Predictions of a model fitted to DFT for real and hypothetical materials (not simulated directly):

[ML-HSE06 hybrid DFT] F6 Na1 Rb1 Zn2 (Fm-3m): estimated band-gap energy = 6.43 eV
[ML-r2SCAN meta-GGA] amorphous SiO2/HfO2 with an oxide layer of 50% Ce and 50% Sr (remark: a learned potential made the glass; this method failed a lab check; the HfO2 is largely crystalline): ΔVth = -0.732 V
[ML-HSE06 hybrid DFT] Be1 O10 P2 V2 (P21/c): high-frequency dielectric constant ε∞ = 3.25
[ML-r2SCAN+rVV10] C23H12OW2 (C2): conduction-band effective mass = 5.3 m_0
[ML-r2SCAN+U] Hf3 Ni2 O4 (P21/m): compression modulus = 175 GPa
[ML-r2SCAN+rVV10 with HSE06 band edges] Ta2O5(111)–Tl(0001) interface: n-SBH = 0.78 eV
[ML-HSE06 hybrid DFT] C9H20Br4IP (I-4): estimated band-gap energy = 3.96 eV
[ML-HSE06 with spin–orbit coupling] junction between Hg0.0625Zn0.6875Cd0.25Se and SiGe (Ge content 25%), pseudomorphic on Ge(110) (remark: this method failed a lab check): Ec(Si0.75Ge0.25) - Ec(Hg0.0625Zn0.6875Cd0.25Se) = 0.01 eV
[ML-r2SCAN meta-GGA] silver indium disulfide(10-14) slab (R-3m): ionization potential = 5.25 eV
[ML-r2SCAN meta-GGA] CaTaCu2OsF9 (R-3m): high-frequency dielectric constant ε∞ = 3.31
[ML-r2SCAN meta-GGA] crystalline W3MgN4 gate electrode on amorphous Al2O3, interfacial oxygen 7 nm⁻² (remark: a learned potential made the glass; this method failed a lab check): EWF = 5.32 eV
[ML-HSE06 hybrid DFT] F8 Sr2 Zr1(010) slab (C2/m), from the bulk band edges: ionization potential = 9.48 eV
[ML-r2SCAN+rVV10] SnSiS3 (C2/m), (001) surface: ionization potential = 5.79 eV
[ML-r2SCAN and r2SCAN+rVV10] Cd2 Mg1 S2 Te1 (Cmc21): high-frequency dielectric constant ε∞ = 5.39
[ML-HSE06 hybrid DFT] Fe1 K1 P1 (P3121): estimated band-gap energy = 0.99 eV
[ML-r2SCAN meta-GGA] Ag2HgSiS4 (I-4), (112) surface, from the bulk band edges: ionization potential = 6.23 eV